Surrogate-model predictions

We ran estimated r2SCAN+rVV10 on Fd-3m Si(111) on C2/c BiO2(111) and found that its ideal work of separation is 5.3 J m⁻².

When SrTe(100)/cubic GeTe(100) is calculated with estimated r2SCAN+rVV10, the ideal work of separation is 0.4 J m⁻².

We ran estimated r2SCAN+rVV10 on ScSb(100)/LaS(100) and found that its ideal work of separation is 1.5 J m⁻².

We ran estimated r2SCAN+rVV10 on Na(110)/PdTe(10-11) and found that its ideal work of separation is 1.3 J m⁻².

We ran estimated r2SCAN+rVV10 on Ni(111) on Na2O(110) (antifluorite structure) (remark: this method failed a lab check: a work of adhesion's change between two substrates) and found that its ideal work of separation is 1.3 J m⁻².

When InAs(110)/GaS(0001) is calculated with estimated r2SCAN+rVV10, the ideal work of separation is 0.2 J m⁻².

When Cd(10-11)/Rh(100) is calculated with estimated r2SCAN+rVV10, the ideal work of separation is 3.5 J m⁻².

When PrB6(111)/HfRu(111) is calculated with estimated r2SCAN+rVV10, the ideal work of separation is 3.4 J m⁻².